crystal & functional & remark & work of interfacial separation per unit area [J/m2] \\
\hline
Sb(0001) on MgTiO3(10−14) (ilmenite structure) & ML-r²SCAN+rVV10 & this method failed a lab check & 0.3 \\
Ni(001) on Mo-ended Mo2B(001) (CuAl2 structure) & ML-r²SCAN+rVV10 & this method failed a lab check & 5.4 \\
Ag(001) on Si-ended Mo3Si(110) (A15 structure) & ML-r²SCAN+rVV10 & this method failed a lab check & 2.2 \\
TiAl(101)/YB6(111) (calcium hexaboride structure) stack & ML-r²SCAN+rVV10 & this method failed a lab check & 2.7 \\
Ta(110)/Ta-terminated TaN(0001) (ε-TaN structure) stack & ML-r²SCAN+rVV10 & this method failed a lab check & 6.0 \\
Ta(110)/WO3(001) (monoclinic tungsten trioxide structure) stack & ML-r²SCAN+rVV10 & this method failed a lab check & 2.8 \\
Cd(0001)/PdSi(111) (MnP structure) stack & ML-r²SCAN+rVV10 & this method failed a lab check & 1.6 \\
Ni(001)/RuB2(210) (ruthenium diboride structure) stack & ML-r²SCAN+rVV10 & this method failed a lab check & 4.1 \\
Rh(111)/Ta2C(0001) (anti-CdI2 structure) stack & ML-r²SCAN+rVV10 & this method failed a lab check & 6.3 \\
NiAl(110) on Ti-ended PbTiO3(100) (tetragonal perovskite structure) & ML-r²SCAN+rVV10 & this method failed a lab check & 1.3 \\
Cu(001)/LaScO3(100) (orthorhombic perovskite structure) stack & ML-r²SCAN+rVV10 & this method failed a lab check & 1.3 \\
Li(110)/Hf-terminated HfB2(0001) (aluminium diboride structure) stack & ML-r²SCAN+rVV10 & this method failed a lab check & 2.2 \\